About these data: all values are estimated by a machine-learned model of the named method and are neither calculated nor measured. Some random noise has been added.

If you need the segregation energy (energy change on moving the dopant from inside the semiconductor to its most stable interface site) for the Si_Ge substitutional defect in the interfacial region of CuAl₂/Ge (110) (remark: an idealized interface), surrogate r2SCAN gives -0.1 eV.
The predicted work of adhesion (energy per area to part the interface into relaxed surfaces, leaving the impurity where the energy is lower) for a film of Ta (110) on AlF₃ (101̄0) (rhombohedral trifluoride structure) with C at a coverage of 0.81 ML at the interface (remark: not checked against measurements), using surrogate r2SCAN, is about 1.1 J m-2.
The binding energy (positive if they attract) (between neutral defects) obtained with surrogate HSE06 for the (P_Sn + Sb_O) complex in rutile SnO2 is 2.9 eV.
With the surrogate HSE06 functional, the complex binding energy (neutral defects, positive means attraction) for a nearest-neighbor V_{O}–Nb_{Si} pair in quartz (SiO2) (P3221) works out to about 1.0 eV.
The entry for a complex of one vacancy and two In and two Bi on adjoining lattice sites in Ge (germanium) records the surrogate HSE06 full dissociation energy (cost of separating the cluster into a vacancy and individual dopants, all neutral) as 5.1 eV.
The binding energy (positive if they attract) (between neutral defects) that surrogate HSE06 assigns to the sulfur–tungsten complex (S_P–W_In) in zincblende InP (F-43m) is 0.18 eV.
Note on S on Si's site next to interstitial Li in diamond cubic Si (Fd-3m): pairing energy (neutral pair from neutral constituents, > 0 is attractive) with surrogate HSE06 is about 0.3 eV.
Property: binding energy (neutral defects, positive if bound); system: a Mo-for-Ga substitution next to Pt in an interstitial position in zinc-blende GaAs (No. 216); surrogate HSE06 value: 1.3 eV.
For an As-for-Ge substitution complexed with a Nb-for-Si substitution (As_Ge–Nb_Si) in zinc-blende SiGe (ordered alloy), the pairing energy (isolated defects minus complex) for neutral defects at the surrogate HSE06 level of theory is about 0.9 eV.
The surrogate HSE06 functional places the trapping energy (energy released when the neutral cluster binds one more neutral interstitial) for Mo at an interstitial site added to a monovacancy with four Sn substituted in its first shell in α-germanium at about 2.1 eV.
Within surrogate HSE06, the binding energy (positive if they attract) (between neutral defects) for an Al$_\text{Mg}$-B$_\text{Mg}$ pair in magnesia comes to 0.6 eV.
Surrogate HSE06 predicts the pair binding energy (neutral defects, energy released on pairing) for the (Cu(i) + Fe(i)) complex in diamond-cubic germanium to be about 0.99 eV.
The short answer is that the surrogate HSE06 pair binding energy for neutral defects (isolated defects minus complex) for Mn on Si's site next to interstitial F in diamond cubic Si (Fd-3m) is 0.8 eV.
The value we adopt for the surrogate HSE06 total binding energy (neutral cluster relative to all its separate neutral parts, positive if bound) of the vacancy-dopant cluster Se2AlV in diamond cubic Si (Fd-3m) is 6.7 eV.
The binding energy E_b for neutral pair from neutral constituents (positive = bound) that surrogate HSE06 assigns to the (Bi_Si + Cr_Si) complex in β-silicon nitride (P63/m) is 4.5 eV.
The impurity-modified work of separation that surrogate r2SCAN assigns to the CuZn (110)/GaN (101̄0) (wurtzite structure) junction incorporating 9.1 atoms/nm² of Cl (remark: not checked against measurements) is about 0.03 J m-2.
